Estimated by a model fitted to DFT

{"compound": "Na3P(10-10) [P6_3/mmc] with a MgPd(110) [Pm-3m] overlayer", "method": "ML-r2SCAN+rVV10", "remark": "this method failed a lab check: work of separation", "work of separation per unit area [J/m2]": 0.85}